Surrogate-model predictions

Within ML-estimated HSE06, H at an interstitial site immediately neighbouring a single P atom replacing Hf in monoclinic HfO2 (P21/c) is found to have a binding energy (positive if they attract) (P_Hf(+1) + H_i(+1) → P_Hf–H_i(+2)) of 0.51 eV.